These calculated values have been blurred a little, so none is exact

diamond-cubic Ge [Fd-3m], vacancy left by a missing Ge atom in the first coordination shell of the Ge monovacancy by approximate HSE06 => transition level above valence band (-2/-3) 0.63 eV
HfO2 [Pca21], complex of substitutional F on the O sublattice and N in place of one O atom by approximate HSE06 (remark: the host may rearrange around F_O–N_O(+6); F_O–N_O(+6) may not be converged; F_O–N_O(+5) may not be converged) => transition level above valence band (+6/+5) 0.32 eV
monoclinic ZrO2 [P21/c], La_Zr-N_O pair by approximate HSE06 (remark: the host may rearrange around La_Zr–N_O(+5); La_Zr–N_O(+5) may not be converged; the host may rearrange around La_Zr–N_O(+4)) => +5/+4 thermodynamic level (from VBM) 1.32 eV
β-Ga2O3 [C2/m], S_O-Zr_Ga pair by approximate HSE06 => association energy for S_O(+2) + Zr_Ga(+1) → S_O–Zr_Ga(+3) -0.61 eV
wurtzite GaN [P63mc], complex of B at a Ga site and a F_i interstitial by approximate HSE06 (remark: B_Ga–F_i can rearrange into a lower defect; F_i can rearrange into a lower defect) => energy gain upon B_Ga(0) + F_i(0) → B_Ga–F_i(0) 0.97 eV
rutile SnO2 [P42/mnm], extra, interstitial H atom beside a missing Sn atom by approximate HSE06 (remark: v_Sn–H_i(+1) can rearrange into a lower defect; the host may rearrange around v_Sn–H_i(+1); the host may rearrange around v_Sn–H_i(0); v_Sn–H_i can rearrange into a lower defect) => location of ε(+1/0) above the valence band edge 1.5 eV
quartz (SiO2) [P3221], Hf replacing a Si atom paired with P substituting for Si by approximate HSE06 (remark: Hf_Si–P_Si(-1) has rearranged away from the named sites; the host may rearrange around Hf_Si–P_Si(-1)) => binding energy associated with Hf_Si(0) + P_Si(-1) → Hf_Si–P_Si(-1) 1.26 eV
HfZrO4 [Pc], substitutional strontium on the hafnium sublattice paired with an yttrium atom occupying a zirconium site, an ordered alloy by approximate HSE06 (remark: the host may rearrange around Sr_Hf–Y_Zr(0)) => binding energy of the neutral pair 0.74 eV
4H-SiC, nearest-neighbor pair of an Al_Si substitution and substitutional Al on the Si sublattice by approximate HSE06 => -1/-2 level relative to the VBM 0.89 eV
hexagonal La2O3, Zr on La's site next to a vacancy of La by approximate HSE06 (remark: the host may rearrange around Zr_La–v_La(+1); the host may rearrange around v_La(0)) => energy lowering upon pairing, Zr_La(+1) + v_La(0) → Zr_La–v_La(+1) 0.76 eV
diamond (C), As on C's site next to a vacancy of C by approximate HSE06 => binding energy with the Fermi level at the conduction band's bottom 10.31 eV
BN [F-43m], Be on B's site next to a vacancy of B by approximate HSE06 (remark: Be_B–v_B can rearrange into a lower defect) => (0/-1) level measured from the valence band maximum 0.82 eV
2H-WSe2, one H atom in an interstitial position immediately neighbouring a vacancy on the Se sublattice by approximate HSE06 => binding energy for E_F pinned at the conduction band's bottom 1.69 eV
sinoite (Si2N2O), N at an O site beside N at an O site by approximate HSE06 => transition level above valence band (+1/0) 1.43 eV
zinc-blende InP, first-neighbour pair formed by C on the P sublattice and C at a site normally held by P by approximate HSE06 => location of ε(+2/-2) above the valence band edge 1.03 eV
rock-salt MgO, Li_Mg-V_O complex by approximate HSE06 => binding energy (positive if they attract) (Li_Mg(-1) + v_O(+2) → Li_Mg–v_O(+1)) 1.46 eV